{"compound": "monoclinic C10H14O4", "space_group": "#15", "method": "ML-r²SCAN+rVV10", "bulk modulus B0 [GPa]": 14.3}
{"compound": "Mo2Cr4Al3C3", "space_group": "C2/c", "method": "ML-r²SCAN", "predicted band gap Eg [eV]": 0.00}
{"compound": "orthorhombic Be14SiB14O37", "space_group": "#33", "method": "ML-r²SCAN", "remark": "without LO-TO splitting", "highest optical phonon frequency at Γ [cm^-1]": 1314}
{"compound": "cubic Ag3Sn2Si3P6 (110) surface", "space_group": "#217", "method": "ML-r²SCAN", "ionization potential (IP) [eV]": 5.12}
{"compound": "GeSe2", "space_group": "P21/c", "system": "Br on Se's site", "method": "ML-r²SCAN+rVV10 with HSE06 band edges", "remark": "further charges may be stable", "charge-state transition level (+/0) referenced to the VBM [eV]": 1.40}
{"compound": "1L germanium monosulfide on a tantalum nitride (100) electrode", "method": "ML-r²SCAN+rVV10", "unrelaxed W_sep [J/m^2]": 2.70}
{"compound": "orthorhombic PtSiSb", "space_group": "#61", "system": "H at an interstitial site", "method": "ML-HSE", "remark": "further charges may be stable", "charge-state transition level (+/0) referenced to the VBM [eV]": 0.29}
{"compound": "rhombohedral LiGaF6", "space_group": "#148", "method": "ML-r²SCAN+rVV10, averaged at 300 K", "average hole effective mass [m0]": 12.0}